Estimates, from a fitted model

# ML-estimated volume modulus [GPa]; ML-estimated heat of formation [eV/atom]; ML-estimated Debye temperature Θ_D [K]; ML-estimated thermal expansion coefficient [10⁻⁶/K]; ML-estimated volume per atom [Å³]
SnAs2 | 51 -0.08 241 16 23
La0.98Pd0.02Co1.91As2 | 86 -0.79 320 17 17.2
As3Os (Im-3) | 153 -0.33 360 6.8 18.1
Sr2Cr(CuO2)4 | 105 -1.74 375 12 12.3
Ca2NiCu2S2O2 (I4/mmm, #139) | 77 -1.60 300 16 14.4
Cs2KBi3S6 | 28.7 -0.80 178 22 31
TaTmO4 | 169 -3.57 403 9 12.0
Nb2ZrIn | 130 -0.21 256 9 19.8